ML estimates for real and hypothetical materials.

* a-SiAsSbS (atomic ratio Si:As:Sb:S = 7:32:30:31): ML-HSE06 (remark: a learned potential made the glass) predicted bandgap without tail states 1.73 eV
* amorphous Mg54Si46 oxide: ML-HSE06 (remark: a learned potential made the glass) predicted Eg including tail states 5.34 eV